# Learned estimates of DFT results for known or invented materials

With ML-r2SCAN meta-GGA, we obtain for a neutral zirconium monovacancy in As4Ti3Zr (P3m1) (zirconium-rich environment) a defect formation enthalpy ΔHf of 2.84 eV.
Calculations on the Cd5Te8Tl2 (1 1 2) surface (I-4m2) with ML-r²SCAN+rVV10 yield a surface energy per unit area of 0.37 J m⁻².
With ML-r2SCAN meta-GGA, we obtain for CoLaSn2 (Cmcm) a heat of formation of -0.51 eV atom⁻¹.
Calculations on Mn on Sb's site in Sr2YSbO6 (P21/c) (in the growth that favours it most) with ML-r²SCAN with HSE06 band edges (remark: further charges may be stable) yield a formation energy (EF = Eg/2) of 0.07 eV.
Calculations on Hf4LiPd (P4/mmm) with ML-r2SCAN meta-GGA yield a plasma frequency ωp of 3.47 eV.
With ML-r²SCAN+rVV10, we obtain for a film of cubic YMg(100) on cubic InP(110) (remark: this method failed a lab check) a work of separation W_sep of 2.65 J m⁻².
With ML-r²SCAN+rVV10 with HSE06 band edges, we obtain for the cubic ZnAl2O4(110)/cubic BeS(110) heterojunction a valence-band edge of ZnAl2O4 above that of BeS of -1.91 eV.
Calculations on the AlGaN (Al fraction 0.6875)–MgZnO (Mg fraction 0.375) heterointerface on Al0.9375Ga0.0625N(0001) with ML-HSE06 + spin-orbit coupling (remark: this method failed a lab check) yield a conduction-band edge of Mg0.375Zn0.625O above that of Al0.6875Ga0.3125N of -0.79 eV.
Calculations on amorphous Zr74Fe20Ni6 with ML-r2SCAN meta-GGA (remark: a learned potential made the glass) yield a mass per unit volume of 6.84 g/cm^3.
Calculations on the F5K4Rb (1 2 0) surface (Immm) with ML-r2SCAN meta-GGA yield a valence band maximum below the vacuum level of 5.95 eV.
Calculations on Rh2Sn5 (C2/m) with ML-r2SCAN meta-GGA yield an estimated E_gap of 0.00 eV.
With ML-r²SCAN+rVV10 with HSE06 band edges, we obtain for B1 LiF(100) contacted by tetragonal TaAs(001) (remark: this method failed a lab check) an electron Schottky barrier of 4.36 eV.